Task: estimate the ML-r2SCAN+rVV10 result for amorphous Ga45In31Zn24 oxide (remark: a learned potential made the glass).
Answer: modulus of elasticity 105 GPa